Estimated by a model fitted to DFT

orthorhombic vanadium monoboride (010)/tetragonal yttrium tetraboride (100) stack; ML-r2SCAN+rVV10; interface separation energy 2.94 J/m2
I4/mcm W5Si3(110) on Fm-3m Pd(111); ML-r2SCAN+rVV10; interface separation energy 4.83 J/m2